Predictions of a model fitted to DFT for real and hypothetical materials (not calculations).

crystal; symmetry; case; functional; remark; result
Ni5O4S; P63/mmc; -; ML-r2SCAN; without LO-TO splitting; maximum zone-center phonon frequency (no LO-TO splitting) 577 1/cm
Zr3Mn4Sn4; Immm; neutral Zr-site vacancy (V_Zr), Zr-rich; ML-r2SCAN; -; ΔEf 2.12 eV
Pt15Sc16VO56; R-3m; -; ML-r2SCAN, quasi-harmonic to first order; -; αV/3 at room temperature (r2SCAN) 6.0 ×10⁻⁶ K⁻¹
I4/mmm Ba3In2O6(001) grown on F-43m GaSb(100); -; -; ML-r2SCAN+rVV10 with HSE06 band edges; -; band offset VBM(Ba3In2O6) − VBM(GaSb) -2.48 eV
Sn2TaNbTe4; P-6m2; (11-24) surface; ML-r2SCAN+rVV10; -; workfunction 4.38 eV
BaSr2CaSb2O; I4mm; -; ML-r2SCAN+rVV10; without LO-TO splitting; maximum zone-center phonon frequency (no LO-TO splitting) 287 1/cm
Y3Hf2Sc3Ga10O28; P321; -; ML-r2SCAN; without LO-TO splitting; maximum zone-center phonon frequency (no LO-TO splitting) 784 1/cm
a-SiO2/(Ge,C)Ox/a-HfO2 (Ge:C = 75:25 in the interlayer); -; -; ML-r2SCAN; "a learned potential made the glass; this method failed a lab check; the HfO2 is largely crystalline"; threshold voltage shift -0.186 V